Estimated by a model fitted to DFT

estimated HSE06 predicts that Ca on Ga's site next to interstitial Cr in monoclinic Ga2O3 (remark: shallow levels aren't counted) has a +2/+1 charge-state transition energy above the VBM of 1.77 eV.

surrogate HSE06 gives the C_Al-Ti_Al complex in wurtzite AlN in P63mc (remark: shallow levels aren't counted) a transition level above valence band (-2/-3) of 5.13 eV.

estimated HSE06 gives a B_Ga substitution next to strontium substituting for gallium in wurtzite GaN (remark: shallow levels aren't counted) a (+1/0) level measured from the valence band maximum of 0.3 eV.

ML-predicted HSE06 gives a complex of N in place of one O atom and a Ni_i interstitial in rhombohedral LaAlO3 (remark: shallow levels aren't counted) a E(+7/+5) − E_VBM of 0.35 eV.

ML-predicted HSE06 gives interstitial H beside a Sr atom occupying a W site in 2H-WS2 in P63/mmc (remark: shallow levels aren't counted) a ε(+1/0) − E_V of 0.04 eV.

ML-HSE06 gives a complex of C substituting for Zr and interstitial Be in monoclinic ZrO2 (remark: shallow levels aren't counted) a transition level above valence band (0/-2) of 4.17 eV.

ML-HSE06 predicts that a complex of Al replacing a Sc atom and a Sr atom occupying a Sc site in cubic Sc2O3 in Ia-3 (remark: shallow levels aren't counted) has a +1/0 ionization level above the VBM of 0.79 eV.

ML-HSE06 gives the first-neighbour pair formed by Al occupying one Si site and Sn substituting for Si in β-Si3N4 (remark: shallow levels aren't counted) a ε(-1/-3) above the valence band maximum of 4.64 eV.

ML-predicted HSE06 predicts that Ag occupying one Ga site with the As monovacancy as its nearest neighbour in zinc-blende GaAs (remark: shallow levels aren't counted) has a transition level above valence band (+1/-1) of 0.49 eV.

estimated HSE06 gives an extra, interstitial hydrogen atom next to a potassium interstitial in zinc-blende InP in F-43m (remark: shallow levels aren't counted) a thermodynamic charge transition level (+2/0) from the valence band of 0.92 eV.

ML-estimated HSE06 gives a Na atom at an interstitial site beside W substituting for Al in α-Al2O3 (remark: shallow levels aren't counted) a transition level above valence band (+3/+2) of 2.97 eV.

ML-predicted HSE06 predicts that substitutional As on the Ge site paired with an extra Li atom between lattice sites at nearest-neighbour distance in SiGe, ordered as zinc blende (the real alloy is random) (remark: shallow levels aren't counted) has a +2/0 ionization level above the VBM of 0.83 eV.

ML-estimated HSE06 gives an extra Ni atom between lattice sites next to interstitial N in wurtzite BeO (remark: shallow levels aren't counted) a ε(+4/+3) − E_V of 0.06 eV.

surrogate HSE06 predicts that S in place of one O atom next to a missing O atom in c-In2O3 (remark: shallow levels aren't counted) has a E(+4/+2) − E_VBM of 0.95 eV.

surrogate HSE06 gives S on F's site next to Sn on Ca's site in fluorite CaF2 (remark: shallow levels aren't counted) a -2/-3 thermodynamic level (from VBM) of 8.84 eV.

surrogate HSE06 predicts that the Ga_Si-Sn_Si pair in low quartz (SiO2) (remark: shallow levels aren't counted) has a transition level above valence band (0/-1) of 1.58 eV.